Surrogate-model predictions

We ran ML-predicted r²SCAN+rVV10 on a Pm-3m TiIr3 (110)/Pbcn CaNb2O6 (100) stack (remark: this method failed a lab check: work of separation) and found that its separation work is 0.88 J/m2.

We ran ML-predicted r²SCAN+rVV10 on an Im-3m Ta (111)/Cmcm AgCuS (001) stack (remark: this method failed a lab check: work of separation) and found that its separation work is 3.81 J/m2.

We ran ML-predicted r²SCAN+rVV10 on a C2/m SrBi2O4 (100)/Pmmm KAuO2 (010) stack and found that its separation work is 0.21 J/m2.

We ran ML-predicted r²SCAN+rVV10 on an I-42d AgAlS2 (101)/Pmn2_1 Cu2MgSiSe4 (010) stack and found that its separation work is 0.36 J/m2.

We ran ML-predicted r²SCAN+rVV10 on I4/mcm Hf2Si(001) on R3m MoS2(0001) (remark: this method failed a lab check: work of separation) and found that its separation work is 2.06 J/m2.

We ran ML-predicted r²SCAN+rVV10 on a Cmcm ScGe (010)/Fm-3m YH2 (110) stack and found that its separation work is 1.8 J/m2.

We ran ML-predicted r²SCAN+rVV10 on a Pm-3m ScPt (110)/P-31m CdAs2O6 (10-12) stack (remark: this method failed a lab check: work of separation) and found that its separation work is 3.04 J/m2.

When a Fd-3m LaNi2 (110)/Pm-3m LaPb3 (110) stack is calculated with ML-predicted r²SCAN+rVV10, the separation work is 2.03 J/m2.

We ran ML-predicted r²SCAN+rVV10 on P-6m2 NbN(10-12) on I-42d CuGaSe2(101) (remark: this method failed a lab check: work of separation) and found that its separation work is 2.58 J/m2.

When a P6_3/mmc Ta2AlC (0001)/P4/mmm TiAlN2 (001) [rock salt (100)] stack is calculated with ML-predicted r²SCAN+rVV10, the separation work is 3.29 J/m2.

We ran ML-predicted r²SCAN+rVV10 on Cu(001) on Al2SiO5(101) (andalusite structure) (remark: this method failed a lab check: a work of adhesion's change between two substrates) and found that its ideal work of separation (W_sep) is 0.85 J/m2.

When Pm-3m MgAg(100) on Fm-3m Au(110) is calculated with ML-predicted r²SCAN+rVV10, the separation work is 2.94 J/m2.